Q: What does ML-r2SCAN+rVV10 give for a neutral bismuth-site vacancy (VBi) in Bi₃Ag₂ (P6₃/mmc, no. 194) (under bismuth-rich conditions)?
A: The E_f is 0.56 eV.

Task: estimate the ML-DFT (r2SCAN) result for a neutral oxygen-site vacancy (VO) in Ta₃InAg₃KO₁₂ (P2₁/m, no. 11) (under oxygen-rich conditions).
Answer: E_f 0.38 eV

Q: What does ML-r2SCAN+rVV10 give for a neutral arsenic-site vacancy (VAs) in B₄SbAs₃ (P-43m, no. 215) (under arsenic-rich conditions)?
A: The E_f is 4.69 eV.

Q: What does ML-DFT (r2SCAN) give for a neutral molybdenum-site vacancy (VMo) in Mo₃S₄ (R-3, no. 148) (under molybdenum-rich conditions)?
A: The E_f is 2.63 eV.

Q: What does ML-r2SCAN+rVV10 give for a neutral tin-site vacancy (VSn) in Sn₂CaS₃ (I4/mmm, no. 139) (under tin-rich conditions)?
A: The E_f is 0.49 eV.

Task: estimate the ML-DFT (r2SCAN) result for a neutral nickel-site vacancy (VNi) in BiInNi₂Zr₂ (I-42d, no. 122) (under nickel-rich conditions).
Answer: E_f 1.86 eV

Task: estimate the ML-DFT (r2SCAN) result for a neutral S vacancy in Bi4S3(BS3)2 (P21/c) (S-rich).
Answer: E_f 1.36 eV

Task: estimate the ML-r2SCAN+U result for a neutral fluorine-site vacancy (VF) in MgRb₃F₅ (I4/mcm, no. 140) (under fluorine-rich conditions).
Answer: E_f 6.30 eV

Q: What does ML-DFT (r2SCAN) give for a neutral yttrium-site vacancy (VY) in Ni₄Ta₅YO₁₈ (P1, no. 1) (under yttrium-rich conditions)?
A: The E_f is 13.13 eV.

Q: What does ML-DFT (r2SCAN) give for a neutral phosphorus-site vacancy (VP) in ordered NaZn₁.₅Cd₀.₅Si₆P₃ (P2₁2₁2₁, no. 19) (under phosphorus-rich conditions)?
A: The E_f is 2.92 eV.

Task: estimate the ML-DFT (r2SCAN) result for a neutral oxygen-site vacancy (VO) in Y₃NdO₆ (Ia-3, no. 206) (under oxygen-rich conditions).
Answer: E_f 6.94 eV

Task: estimate the ML-DFT (r2SCAN) result for a neutral calcium-site vacancy (VCa) in Pt₁₀LaCa (Pmmm, no. 47) (under calcium-rich conditions).
Answer: E_f 4.82 eV

Q: What does ML-DFT (r2SCAN) give for a neutral magnesium-site vacancy (VMg) in RhPd₈Ir₃Mg₁₂ (Pnma, no. 62) (under magnesium-rich conditions)?
A: The E_f is 2.43 eV.

Q: What does ML-DFT (r2SCAN) give for a neutral selenium-site vacancy (VSe) in SnScCuTe₂Se (Cmcm, no. 63) (under selenium-rich conditions)?
A: The E_f is 3.10 eV.

Q: What does ML-DFT (r2SCAN) give for a neutral nitrogen-site vacancy (VN) in CaSr₂B₂N₄ (R-3m, no. 166) (under nitrogen-rich conditions)?
A: The E_f is 4.25 eV.

Task: estimate the ML-DFT (r2SCAN) result for a neutral titanium-site vacancy (VTi) in Ti₃Sb₃N (Fd-3m, no. 227) (under titanium-rich conditions).
Answer: E_f 2.44 eV

Task: estimate the ML-DFT (r2SCAN) result for a neutral palladium-site vacancy (VPd) in Pd₉Ir₃Ni₂ (C2/m, no. 12) (under palladium-rich conditions).
Answer: E_f 1.16 eV

Q: What does ML-DFT (r2SCAN) give for a neutral tellurium-site vacancy (VTe) in ordered Hg₀.₅Cd₀.₂₅Zn₀.₂₅Te (I-42m, no. 121) (under tellurium-rich conditions)?
A: The E_f is 1.77 eV.

Task: estimate the ML-DFT (r2SCAN) result for a neutral titanium-site vacancy (VTi) in Ti₁₃Zr₆ (Fmmm, no. 69) (under titanium-rich conditions).
Answer: E_f 1.53 eV

Q: What does ML-DFT (r2SCAN) give for a neutral gold-site vacancy (VAu) in AuNiSi₂ (P2₁/m, no. 11) (under gold-rich conditions)?
A: The E_f is 1.01 eV.

Q: What does ML-DFT (r2SCAN) give for a neutral C vacancy in Sc4CO2N (I4/mmm) (C-rich)?
A: The E_f is 2.17 eV.

Task: estimate the ML-DFT (r2SCAN) result for a neutral La vacancy in La3YBi4 (Cmmm) (La-rich).
Answer: E_f 4.85 eV

Q: What does ML-DFT (r2SCAN) give for a neutral indium-site vacancy (VIn) in In₄NiLa (Cmcm, no. 63) (under indium-rich conditions)?
A: The E_f is 1.09 eV.

Task: estimate the ML-r2SCAN+rVV10 result for a neutral selenium-site vacancy (VSe) in SnCdAg₂TeSe₃ (Cm, no. 8) (under selenium-rich conditions).
Answer: E_f 1.64 eV